{"formula": "Ca₂SnO₄ (010) (Pbam) on top of GaAs (110) (F4̄3m)", "xc": "ML-r2SCAN+rVV10", "remark": "this method failed a lab check", "separation work [J m-2]": 1.34}
{"formula": "P42/mnm CrO2(100) on Fd-3m ZnAl2O4(110)", "xc": "ML-r2SCAN+rVV10", "remark": "this method failed a lab check", "separation work [J m-2]": 2.14}